Surrogate-model predictions

## CoSi(111) [P213]/HfO2(111) [Fm-3m] interface
ML-r²SCAN+rVV10 results
remark: this method failed a lab check: work of separation
ideal work of separation: 1.87 J m-2

## Co(0001) [P63/mmc]/CaCO3(0001) [R-3c] interface
ML-r²SCAN+rVV10 results
remark: this method failed a lab check: work of separation
ideal work of separation: 0.8 J m-2

## NbGe2(0001) [P6222]/Li(111) [Im-3m] interface
ML-r²SCAN+rVV10 results
ideal work of separation: 1.99 J m-2

## TiGe2(010) [Fddd]/InTe(111) [Fm-3m] interface
ML-r²SCAN+rVV10 results
ideal work of separation: 1.15 J m-2

## LaRh(010) [Cmcm]/Ir2Si(100) [Pnma] interface
ML-r²SCAN+rVV10 results
ideal work of separation: 3.22 J m-2

## CuPd(110)/Sc-terminated aluminium diboride-type ScB2(0001)
ML-r²SCAN+rVV10 results
remark: this method has passed no lab check, and failed one on pairs that react
ideal work of separation: 4.11 J m-2

## Nb3Pt(100) [Pm-3n]/Ca3VN3(100) [Cmcm] interface
ML-r²SCAN+rVV10 results
remark: this method failed a lab check: work of separation
ideal work of separation: 1.78 J m-2

## P-4m2 CdZnTe2(112) [zincblende (110)] on F-43m AlSb(110)
ML-r²SCAN+rVV10 results
ideal work of separation: 1.17 J m-2